Surrogate-model predictions

[ML-HSE06] monoclinic HfO2, Be interstitial next to S on the O sublattice (remark: shallow levels aren't counted): transition level above valence band (+2/0) = 4.26 eV
[ML-HSE06] 3C-SiC (F-43m), nearest-neighbour pair of interstitial H and interstitial Cu (remark: shallow levels aren't counted): location of ε(+2/0) above the valence band edge = 1.1 eV
[ML-HSE06] alpha-Al2O3 (R-3c), complex of Be at an Al site and Li replacing an Al atom: fixed-charge binding energy for Be_Al(0) + Li_Al(0) → Be_Al–Li_Al(0) = 0.93 eV